Formula & Symmetry & System & Theory & Remark & Estimated electronic band gap of the surface [eV] \\
\hline
AgFeSe$_2$ & I$\bar{4}$2d, #122 & (100) slab & ML-r2SCAN+rVV10 & - & 0.44 \\
AgBaF$_8$Ga & P$\bar{1}$, #2 & (001) slab & ML-r2SCAN & - & 1.16 \\
CeO$_4$Sn & C2/c, #15 & (11$\bar{1}$) slab & ML-r2SCAN+U & - & 1.95 \\
Ca$_2$OS & R$\bar{3}$m, #166 & (10$\bar{1}$7) slab & ML-r2SCAN & - & 2.75 \\
DyGaI3Br & P21/c & (111) surface & ML-r2SCAN+rVV10 & 4f levels left out & 2.44 \\
Cl$_6$CoTc & C2/m, #12 & (110) slab & ML-r2SCAN+U+rVV10 & - & 1.76 \\
NaPrTe$_2$ & Fd$\bar{3}$m, #227 & (100) slab & ML-r2SCAN+rVV10 & 4f levels left out & 1.26 \\
Os2GaAl3 & C2 & (110) surface & ML-r2SCAN & - & 0.03 \\